* monoclinic Mg14Cd4Ni3O21 [C2/m, #12]: ML-r2SCAN+U shear modulus 105 GPa
* amorphous Ta0.6Ba0.4O1.9 on a 4H-SiC substrate: ML-r2SCAN with hybrid band edges (remark: a learned potential made the glass; this method failed a lab check) electron barrier 0.4 eV
* PdCu3/AlP(001) interface: ML-r2SCAN with HSE06 band edges (remark: this method failed a lab check) electron barrier 0.8 eV
* rhombohedral SiGa3(01-18) slab [R-3m, #166]: ML-r2SCAN work function 4.4 eV
* amorphous Si67La29Al4 oxynitride with 19% N: an ML model of a learned potential density 3.8 g/cm³
* orthorhombic Sr2ZnSnO5 [Cmc21, #36], (Sr_Zn + Zn_Sr) defect complex, charge: 0: ML-r2SCAN energy to exchange two nearby atoms 2.3 eV
* amorphous As18Te8Ge5Se69: an ML model of a learned potential density 4.3 g/cm³
* Pt5Ga3/ZnSe(001) interface: ML-r2SCAN with HSE06 band edges (remark: this method failed a lab check) electron barrier 1.1 eV
* Zr(0001)/Hf-terminated SrHfO3(101) stack: ML-r2SCAN+rVV10 with HSE06 band edges electron barrier 1.6 eV
* NbRu2Ir [P4/mmm]: ML-r2SCAN predicted band gap 0.0 eV
* crystalline Al3Ag/amorphous Al2O3 gate stack, with 2 interfacial O atoms per nm²: ML-r2SCAN (remark: a learned potential made the glass) unrelaxed work of separation 2.1 J/m²
* CsSrSiAg [F-43m], (311) surface: ML-PBEsol surface energy 0.4 J/m2
* hexagonal Hf15Nb3C2N7 [P63/mmc, #194]: ML-r2SCAN resistivity at 300 K 81 μΩ cm
* monoclinic Ca3HfTi2N6 [C2/m, #12], Nb on the Hf site (Nb_Hf): ML-r2SCAN with HSE06 band edges (remark: further charges may be stable) transition level above valence band (+1/0) 1.2 eV
* glassy Co60Hf24B16 (at.%): ML-r2SCAN (remark: a learned potential made the glass; the modulus is about 15% above a fully relaxed glass's) Young's modulus 155 GPa
* ML α-In2Se3 (tetrahedral In down)/ZrN(100) interface: ML-r2SCAN+rVV10 with HSE06 band edges (remark: this method failed a lab check) electron barrier 0.0 eV
* monoclinic C7H12O10SZn [Cc, #9]: ML-HSE06 predicted band gap 4.5 eV
* Nb(110)/corundum-type Ga2O3(0001) stack: ML-r2SCAN+rVV10 with HSE06 band edges electron barrier 0.7 eV
* tetragonal Ba2CuUO6(3 1 0) slab [I4/m, #87], from the bulk band edges: ML-HSE06 ionization potential 6.4 eV
* orthorhombic AgSbO3 (silver antimonate) [Cmce, #64], temperature: 300: ML-r2SCAN mean lattice thermal conductivity with one isotope of each element at 300 K by the Boltzmann equation in r2SCAN 2.6 W/(m K)
* triclinic Sr2ZnSi2O7 (strontium zinc silicate) [P-1, #2], (0 0 1) surface: ML-r2SCAN ionization potential 5.9 eV
* Mo(110) on LaScO3(010) (orthorhombic perovskite structure): ML-r2SCAN+rVV10 with HSE06 band edges electron barrier 2.3 eV
* Ca2N on SiGe(110): ML-r2SCAN with HSE06 band edges (remark: this method failed a lab check) electron barrier 0.8 eV
* Fm-3m CsF(110) on P63/mmc MoTe2(0001): ML-r2SCAN+rVV10 with HSE06 band edges valence offset (film less substrate) -2.1 eV
* hexagonal Bi3(SeO6)(BO3) [P63, #173]: ML-HSE06 predicted band gap 4.1 eV
* cubic ThN(100)/tetragonal CuInSe2(101): ML-r2SCAN+rVV10 (remark: this method failed a lab check) work of separation 1.8 J/m²
* trigonal Er3Ge2Br4(0001) slab [P3, #143]: ML-r2SCAN+rVV10 surface energy 0.1 J/m2
* Si35Sb10Te55 glass (at.%): ML-r2SCAN (remark: a learned potential made the glass) static dielectric constant 13
* cubic NiSiP(1 1 1) slab [F-43m, #216]: ML-RPBE adsorption energy of S by RPBE -0.3 eV
* NbCo2Ga on c-BN(110): ML-r2SCAN with HSE06 band edges (remark: this method failed a lab check) electron barrier 2.9 eV
* Al0.89Sc0.11O1.11N0.26 glass: an ML model of a learned potential density 3.1 g/cm³
* triclinic H9C6S2NO4 [P-1, #2]: ML-r2SCAN+rVV10 predicted band gap 3.0 eV